All values below are estimates from a machine-learned model of what the named method would give, not calculations or measurements. Some random noise has been added.

Question: For the Si-on-P substitution in the first coordination shell of an interstitial Li atom in GaP, what is the pair binding energy (neutral charge states, negative if unbound) in surrogate HSE06? Answer: about 2.3 eV.
With exchange and correlation described by surrogate r2SCAN+rVV10, the relaxed interfacial work of separation for TiN(001) in contact with YTaO4(010) (M′-fergusonite structure) across an interface containing O at 2.5 atoms per nm² (remark: this method failed a lab check: a work of adhesion's change between two substrates) is about 1.04 J/m².
Result for the Zn_i defect added to a dopant-vacancy complex of composition PV in germanium, surrogate HSE06 level, interstitial binding energy (relative to the existing neutral cluster and a distant neutral interstitial, positive if bound): about 4.6 eV.
Within surrogate r2SCAN+rVV10, the impurity-modified work of separation for TiN(001) in contact with corundum-type Al2O3(0001) across an interface containing 5.1 H atoms per square nanometre (remark: this method failed a lab check: a work of adhesion's change between two substrates) comes to about 0.4 J/m2.
When Na(110) bonded to Ru-ended caesium chloride-type RuSi(111) with B at a dose of 2.7e14 cm^-2 in between (remark: this method has passed no lab check, and failed one on pairs that react) is treated with surrogate r2SCAN+rVV10, the relaxed interfacial work of separation is about 1.7 J/m².
Going by surrogate HSE06, the pair binding energy for a single Se vacancy next to Bi at a site normally held by Zn in ZnSe (remark: all defects neutral) should be 2.3 eV.
Checked the surrogate HSE06 pairwise binding energy for a pair of adjacent defects in 4H-SiC comprising B at a site normally held by Si and an interstitial Ag atom (remark: all defects neutral) and got 4.79 eV.
